Estimated by a model fitted to DFT

According to ML-predicted r2SCAN+rVV10, Ir(001) on YF3(111) (β-YF3 structure) (remark: this method failed a lab check: a work of adhesion's change between two substrates) has a separation work of 0.66 J/m2.

According to ML-predicted r2SCAN+rVV10, P4₂/mnm SnO₂(100) on I4/mmm Ba₂SnO₄(001) has an ideal work of separation (W_sep) of 0.59 J/m2.

At the ML-predicted r2SCAN+rVV10 level, I4/mcm CuAl2(110) on I41/amd SrCu2O2(101) (remark: this method failed a lab check: work of separation) shows an ideal work of separation (W_sep) of 1.52 J/m2.

At the ML-predicted r2SCAN+rVV10 level, Pm-3m SrTl(111) on Cmcm YSi(010) shows an ideal work of separation (W_sep) of 1.35 J/m2.